Estimated by a model fitted to DFT

monoclinic HfO2, H atom at an interstitial site beside an Ag_Hf substitution by ML-estimated HSE06 → pair binding energy (Ag_Hf(-1) + H_i(+1) → Ag_Hf–H_i(0)) 0.9 eV
4H-SiC (P63mc), B on C's site next to interstitial Li by ML-HSE06 → binding energy evaluated at the conduction band's bottom 0.95 eV
diamond cubic Si, vacancy on the silicon site next to a cobalt interstitial by ML-HSE06 → neutral binding energy 2.11 eV